None of the values below was calculated or measured; each is a machine-learned estimate of what the named method would yield. Some random noise has been added.

Our ML-HSE06 estimate of the defect-pair binding energy for a defect pair in Si (Fd-3m) with the Ti interstitial next to a single B atom replacing Si (remark: all defects neutral) is 1.9 eV.
The pair dissociation energy (energy needed to split the neutral pair into isolated neutral defects) that ML-HSE06 assigns to the nearest-neighbour pair of the Co_i defect and substitutional S in Si is 1.2 eV.
Density functional theory with ML-HSE06 puts the incremental interstitial binding energy for a vacancy with three Sn on neighbouring lattice sites in silicon with an interstitial Cu atom attached (remark: all defects neutral) at 1.9 eV.
With the ML-HSE06 functional, the binding energy (energy released when two neutral defects form a neutral pair) for the Fe_i defect with substitutional Al on the Ge site as its nearest neighbour in SiGe, ordered as zinc blende (the real alloy is random) works out to about 1.5 eV.
Applied to a complex of an interstitial Nb atom and interstitial Ru at nearest-neighbour separation in SiGe, ML-HSE06 gives the pair binding energy (energy of the isolated neutral defects minus that of the neutral pair) as about 1.10 eV.
For the nearest-neighbour configuration of one Ni atom in an interstitial position and substitutional Pd on the Ge site in germanium (remark: all defects neutral), we find the ML-HSE06 binding energy to be about 1.0 eV.
For the vacancy-dopant cluster Te2V in Ge (Fd-3m) with the Zn interstitial attached, we find the ML-HSE06 interstitial binding energy (relative to the existing neutral cluster and a distant neutral interstitial, positive if bound) to be about 3.0 eV.
The pair binding strength (energy by which the neutral pair lies below its separate neutral constituents) obtained with ML-HSE06 for the 1NN complex of a single Sb atom replacing Si with Ru on the Ge sublattice in SiGe is about 1.23 eV.
[ML-HSE06] The neutral complex binding energy for interstitial Ni with Cr at a site normally held by Ge as its nearest neighbour in SiGe (F-43m) is 1.80 eV.
